Properties predicted by machine learning for materials that may not exist (not calculations)

| Compound | Symmetry | Theory | Energy of formation [eV per atom] |
|---|---|---|---|
| SrZn2Al2Ge2 | R-3m | ML-DFT (r2SCAN) | -0.29 |
| Cs2CoS2 | Ibam | ML-r²SCAN+rVV10 | -1.09 |
| La6Hf2Ga2Se11 | R3m | ML-r²SCAN+rVV10 | -1.84 |
| CaZr2ScZn8 | Ima2 | ML-DFT (r2SCAN) | -0.32 |